Machine-learning estimates, not calculations

Fe on Hf's site next to Sc on Hf's site in monoclinic HfO2 in P21/c was studied in ML-HSE06 (remark: shallow levels aren't counted), where its (+2/+1) level measured from the valence band maximum equals 0.12 eV.